Output of a DFT surrogate for known or invented materials (not calculations)

Q: What does ML-r²SCAN with spin–orbit coupling give for V2NpRbO8 (space group P-3m1, #164)?
A: The spin-orbit-induced spin splitting in the valence band is 0.00 meV.

Task: estimate the ML-DFT-r2SCAN result for GaAl2Mg24 (space group Pnma, #62).
Answer: reflectivity at 450 nm 89.5 %

Q: What does ML-DFT-r2SCAN give for Sr3Ag2O5 (space group Immm)?
A: The ε2^inter(1 eV) is 1.14.

Task: estimate the ML-DFT-r2SCAN result for In3SmO (space group Pm-3m, #221).
Answer: average sound velocity 2.04 km s⁻¹

Task: estimate the ML-DFT-r2SCAN result for Co2HoP2 (space group I4/mmm, #139).
Answer: ε2^inter(5 eV) 9.2

Q: What does ML-r²SCAN with spin–orbit coupling give for LaGa2AlSe6 (space group C2/c)?
A: The valence-band spin-splitting coefficient α is 0.0000 eV Å.

Task: estimate the ML-r²SCAN with HSE06 band edges result for a H_i center in Al2Ca2O5 (space group Ima2, #46) (at the defect's most favorable μ limit) (remark: further charges may be stable).
Answer: formation energy E_f of the defect with charge +1 for a Fermi level at the top of the valence band -1.16 eV

Q: What does ML-r²SCAN+U shifted to the HSE06 gap give for Fr2MoF5 (space group P4/mmm)?
A: The predicted blueshift of the absorption onset from the bandgap is 2.139 eV.

Task: estimate the ML-DFT-r2SCAN result for Si38PbC37 (space group R3m, #160).
Answer: mdh* 2.08 m₀

Task: estimate the ML-r²SCAN+rVV10 result for a (-111) slab of Mg2H10Ga2Ge4S2O12 (space group P-1, #2).
Answer: tensile surface stress τ averaged over in-plane directions 0.12 N/m

Q: What does ML-DFT-r2SCAN give for La8MgAsAu (space group Cmc21, #36)?
A: The ωp,min is 1.47 eV.

Task: estimate the ML-r²SCAN+rVV10 result for CdGe4Te3 (space group P2/c).
Answer: speed of longitudinal sound waves 3.65 km s⁻¹

Q: What does ML-DFT-r2SCAN give for Ga3Zn3Hf3ErY2 (space group P4mm, #99)?
A: The reflectivity at 550 nm is 56.1 %.

Task: estimate the ML-r²SCAN+rVV10 result for C13H22B2N2Zn (space group P-1, #2).
Answer: predicted derivative of the smallest direct gap with respect to ln V 1.08 eV

Q: What does ML-r²SCAN+U give for Sn2Sr2O5 (space group Pbam, #55)?
A: The phonon cut-off frequency ν_max is 694 cm^-1.

Q: What does ML-DFT-r2SCAN give for InMgKF6 (space group Imma, #74)?
A: The E_form (SOC) is -3.20 eV/atom.

Q: What does ML-DFT-r2SCAN give for Y3Eu2Ge2O11 (space group Cm, #8)?
A: The D(EF) is 0.65 per eV per atom.

Q: What does ML-r²SCAN shifted to the HSE06 gap give for BaCu2OS2 (space group Pmmn)?
A: The ideal solar cell efficiency η (thickness L = 0.5 μm, direct absorption) is 16.3 %.

Task: estimate the ML-HSE06 with spin–orbit coupling result for the interface of InP with In0.1875Al0.25Ga0.5625As0.3125Sb0.6875, pseudomorphic on InP(110).
Answer: predicted energy gap of InP 1.38 eV

Q: What does ML-DFT-r2SCAN give for V6CrIr (space group Amm2)?
A: The spin polarization ratio at the Fermi level is -19 %.

Q: What does ML-r²SCAN with spin–orbit coupling give for Bi2ZnK4 (space group C2221, #20)?
A: The conduction-electron spin splitting is 0.0 meV.

Task: estimate the ML-r²SCAN+rVV10 result for a (001) slab of IrBiMgF12 (space group P-1, #2).
Answer: predicted energy gap at the surface 0.66 eV

Task: estimate the ML-DFT-r2SCAN result for NaSbS2 (space group R-3m, #166).
Answer: mdh* 3.73 m₀

Task: estimate the ML-DFT-r2SCAN result for PuCa2CsO5 (space group Immm, #71).
Answer: energy separation to the next valence band of the same spin 0.058 eV